Formula	Space group	Case	Functional	Remark	Formation energy of the defect with the Fermi level at mid-gap, under growth conditions that favour it [eV]
Sc4Zr3O12	R-3	interstitial Zn	an ML model of the study of a defect (r2SCAN, against HSE06's band edges)	further charges may be stable	1.48